Machine-learning estimates, not calculations

crystal	theory	remark	W_sep [J m⁻²]
hexagonal WS2(0001) grown on rhombohedral Bi2Te2Se(0001)	ML-r2SCAN+rVV10	-	0.25
trigonal Ti2O(0001) grown on hexagonal MoN(10-11)	ML-r2SCAN+rVV10	-	5.43
orthorhombic LaLuO3(100) grown on cubic CdS(100)	ML-r2SCAN+rVV10	-	0.8
tetragonal Pd4Se(110) grown on orthorhombic Cu3Sn(100)	ML-r2SCAN+rVV10	-	3.13
full-Heusler Co2FeAl(110) grown on face-centered cubic Pt(110)	ML-r2SCAN+rVV10	-	4.89
orthorhombic K2PtS2(001) grown on hexagonal AlN(10-10)	ML-r2SCAN+rVV10	-	0.48
orthorhombic BaZnF4(010) grown on tetragonal BaWO4(001)	ML-r2SCAN+rVV10	-	0.56
TiSi2(010) (Fddd) grown on hexagonal LaCu2(0001)	ML-r2SCAN+rVV10	-	2.92
Fm-3m Co(110) on F-43m AlSb(110)	ML-r2SCAN+rVV10	this method failed a lab check: work of separation	2.71
hexagonal PtSb(10-11) grown on α-CaF2(110)	ML-r2SCAN+rVV10	this method failed a lab check: work of separation	0.49
hexagonal Tc(10-10) grown on monoclinic NbAs2(20-1)	ML-r2SCAN+rVV10	-	3.56
Zn(0001)–Ca-terminated CaSnO3(010) interface	ML-r2SCAN+rVV10	this method failed a lab check: a work of adhesion's change between two substrates	0.85